{"formula": "β-AlInxGa1−xO3 (x = 0.5)/β-Al1.25In0.25Ga0.5O3 heterostructure (substrate: β-Ga2O3(010))", "xc": "an ML model of a dielectric-dependent hybrid + spin-orbit coupling", "remark": "this method failed a lab check", "electron barrier from the first layer into the second [eV]": 0.73}
{"formula": "CaHfO3/BaZrxTi1−xO3 (x = 0.25) heterostructure (substrate: Sr0.5Pb0.5HfO3(001))", "xc": "an ML model of a dielectric-dependent hybrid + spin-orbit coupling", "remark": "this method failed a lab check", "electron barrier from the first layer into the second [eV]": -2.70}
{"formula": "BaxPb1−xTiO3 (x = 0.5)/BaxPb1−xHfO3 (x = 0.5) heterostructure (substrate: SrTiO3(001))", "xc": "an ML model of a dielectric-dependent hybrid + spin-orbit coupling", "remark": "this method failed a lab check", "electron barrier from the first layer into the second [eV]": 0.95}
{"formula": "SrxPb1−xSnO3 (x = 0.5)/KTaO3 heterostructure (substrate: LaAlO3(001))", "xc": "an ML model of a dielectric-dependent hybrid + spin-orbit coupling", "remark": "this method failed a lab check", "electron barrier from the first layer into the second [eV]": -0.56}
{"formula": "β-(AlxGa1−x)2O3 (x = 0.375)/β-Al1.25In0.5Ga0.25O3 heterostructure (substrate: β-Al0.25Ga1.75O3(001))", "xc": "an ML model of a dielectric-dependent hybrid + spin-orbit coupling", "remark": "this method failed a lab check", "electron barrier from the first layer into the second [eV]": -0.22}
{"formula": "SrxPb1−xHfO3 (x = 0.5)/SrxPb1−xZrO3 (x = 0.5) heterostructure (substrate: Ba0.5Ca0.5HfO3(001))", "xc": "an ML model of a dielectric-dependent hybrid + spin-orbit coupling", "remark": "this method failed a lab check", "electron barrier from the first layer into the second [eV]": 0.12}
{"formula": "β-Al1.25Ga0.75O3/β-Al1.5Ga0.5O3 on β-Al0.5In0.25Ga1.25O3(010)", "xc": "an ML model of a dielectric-dependent hybrid + spin-orbit coupling", "remark": "this method failed a lab check", "electron barrier from the first layer into the second [eV]": 0.17}
{"formula": "BiYO3/KTaO3 on SrTiO3(001)", "xc": "an ML model of a dielectric-dependent hybrid + spin-orbit coupling", "remark": "this method failed a lab check", "electron barrier from the first layer into the second [eV]": -1.03}
{"formula": "β-Al0.75In0.25GaO3/β-Al0.5In0.5GaO3 on β-AlGaO3(010)", "xc": "an ML model of a dielectric-dependent hybrid + spin-orbit coupling", "remark": "this method failed a lab check", "electron barrier from the first layer into the second [eV]": -0.69}
{"formula": "β-Al0.25In0.5Ga1.25O3/β-AlxIn1−xGaO3 (x = 0.75) heterostructure (substrate: β-Ga2O3(−201))", "xc": "an ML model of a dielectric-dependent hybrid + spin-orbit coupling", "remark": "this method failed a lab check", "electron barrier from the first layer into the second [eV]": 0.56}
{"formula": "β-AlxIn1−xGaO3 (x = 0.5)/β-Al1.5In0.25Ga0.25O3 heterostructure (substrate: β-In2O3(001))", "xc": "an ML model of a dielectric-dependent hybrid + spin-orbit coupling", "remark": "this method failed a lab check", "electron barrier from the first layer into the second [eV]": 0.64}
{"formula": "PbHfO3/SrHfO3 heterostructure (substrate: SrZrO3(001))", "xc": "an ML model of a dielectric-dependent hybrid + spin-orbit coupling", "remark": "this method failed a lab check", "electron barrier from the first layer into the second [eV]": 1.77}
{"formula": "KNbO3/LaGa0.75Sc0.25O3 on LaGa0.75Sc0.25O3(001)", "xc": "an ML model of a dielectric-dependent hybrid + spin-orbit coupling", "remark": "this method failed a lab check", "electron barrier from the first layer into the second [eV]": 3.48}
{"formula": "Ba0.5Ca0.5HfO3/CaZr0.5Ti0.5O3 on CaTiO3(001)", "xc": "an ML model of a dielectric-dependent hybrid + spin-orbit coupling", "remark": "this method failed a lab check", "electron barrier from the first layer into the second [eV]": -0.87}
{"formula": "NaTaxSb1−xO3 (x = 0.75)/NaNbO3 heterostructure (substrate: Ba0.5Pb0.5TiO3(001))", "xc": "an ML model of a dielectric-dependent hybrid + spin-orbit coupling", "remark": "this method failed a lab check", "electron barrier from the first layer into the second [eV]": -0.84}
{"formula": "Sr0.5Ca0.5Zr0.25Ti0.75O3/KTaxSb1−xO3 (x = 0.5) heterostructure (substrate: LaGaO3(001))", "xc": "an ML model of a dielectric-dependent hybrid + spin-orbit coupling", "remark": "this method failed a lab check", "electron barrier from the first layer into the second [eV]": 0.90}
{"formula": "β-AlxIn1−xGaO3 (x = 0.5)/β-(AlxGa1−x)2O3 (x = 0.375) heterostructure (substrate: β-AlIn0.5Ga0.5O3(010))", "xc": "an ML model of a dielectric-dependent hybrid + spin-orbit coupling", "remark": "this method failed a lab check", "electron barrier from the first layer into the second [eV]": 0.79}
{"formula": "β-Al1.25Ga0.75O3/β-Al1.5Ga0.5O3 on β-Al1.5In0.25Ga0.25O3(010)", "xc": "an ML model of a dielectric-dependent hybrid + spin-orbit coupling", "remark": "this method failed a lab check", "electron barrier from the first layer into the second [eV]": 0.19}
{"formula": "AgTaO3/SrTiO3 heterostructure (substrate: SrTiO3(001))", "xc": "an ML model of a dielectric-dependent hybrid + spin-orbit coupling", "remark": "this method failed a lab check", "electron barrier from the first layer into the second [eV]": -0.14}
{"formula": "β-Al1.25In0.25Ga0.5O3/β-(AlxGa1−x)2O3 (x = 0.25) heterostructure (substrate: β-AlGaO3(−201))", "xc": "an ML model of a dielectric-dependent hybrid + spin-orbit coupling", "remark": "this method failed a lab check", "electron barrier from the first layer into the second [eV]": -0.39}
{"formula": "β-Al1.25In0.25Ga0.5O3/β-(AlxGa1−x)2O3 (x = 0.375) heterostructure (substrate: β-AlGaO3(−201))", "xc": "an ML model of a dielectric-dependent hybrid + spin-orbit coupling", "remark": "this method failed a lab check", "electron barrier from the first layer into the second [eV]": -0.14}
{"formula": "K0.5Ag0.5Ta0.75Nb0.25O3/SrZr0.25Hf0.75O3 on SrTiO3(001)", "xc": "an ML model of a dielectric-dependent hybrid + spin-orbit coupling", "remark": "this method failed a lab check", "electron barrier from the first layer into the second [eV]": 2.38}
{"formula": "Ba0.5Sr0.5TiO3/SrZrO3 on Sr0.5Ca0.5ZrO3(001)", "xc": "an ML model of a dielectric-dependent hybrid + spin-orbit coupling", "remark": "this method failed a lab check", "electron barrier from the first layer into the second [eV]": 1.85}
{"formula": "BaSn0.25Ti0.75O3/PbZrO3 on LaInO3(001)", "xc": "an ML model of a dielectric-dependent hybrid + spin-orbit coupling", "remark": "this method failed a lab check", "electron barrier from the first layer into the second [eV]": 0.87}